Please note that all values here are machine-learned estimates of the indicated method's results, not actual calculations or measurements. Some random noise has been added.

The ML-estimated r2SCAN relaxed work of adhesion for Ti-ended Ti2AlC(0001) (211 MAX structure) coated with Ca(111), with a sheet density of 1.3e15 H atoms per cm² at the boundary (remark: not checked against measurements) is 1.19 J/m².
As for Ru(0001) bonded to TiO2(110) (rutile structure) with 5.2 P atoms per square nanometre in between (remark: not checked against measurements), the relaxed separation work with ML-estimated r2SCAN comes out at 0.6 J/m2.
[ML-estimated r2SCAN+rVV10] The work of separation (relaxed separated slabs minus the joined interface, per unit area, with the impurity on its preferred side) for a layer of Al(001) on a substrate of C40-type TaSi2(0001) with B at 0.42 monolayer coverage sandwiched between them (remark: this method has passed no lab check, and failed one on pairs that react) is about 2.8 J/m².
At the ML-estimated r2SCAN level, the relaxed interfacial work of separation for Rh(001) deposited over 4.9 atoms of O per square nanometre on ZrO2(100) (polar orthorhombic hafnia structure) (remark: not checked against measurements) is 1.3 J/m².
This section concerns the Pd(001)/delafossite-type PtCoO2(01-12) junction incorporating a sheet density of 4.3e14 Mn atoms per cm² (remark: this method has passed no lab check, and failed one on pairs that react), whose work of separation after relaxation in ML-estimated r2SCAN+rVV10 is 2.52 J/m².
The work of adhesion (energy per area to part the interface into relaxed surfaces, leaving the impurity where the energy is lower) obtained with ML-estimated r2SCAN for the Cu3Au(111)/Co-ended CoSi(111) (FeSi structure) interface with 13.1 atoms of Cl per square nanometre (remark: not checked against measurements) is about 1.56 J/m².
According to ML-estimated r2SCAN+rVV10, the relaxed work of adhesion for the Bi(0001)/TaN-ended tungsten carbide-type TaN(10-11) interface with 2.0 atoms/nm² of Mg (remark: this method has passed no lab check, and failed one on pairs that react) equals 1.3 J/m2.
We consider the TiN(001)-on-caesium chloride-type RuSi(110) interface carrying Mg impurities at 1.2e15 cm⁻² (remark: this method has passed no lab check, and failed one on pairs that react), for which the ML-estimated r2SCAN+rVV10 relaxed interfacial work of separation is about 1.8 J/m².
With ML-estimated r2SCAN+rVV10, the relaxed work of adhesion for a layer of Ag(111) on a substrate of molybdenum disilicide-type WSi2(001) with 1/3 ML of H sandwiched between them (remark: this method has passed no lab check, and failed one on pairs that react) is about 2.2 J/m².
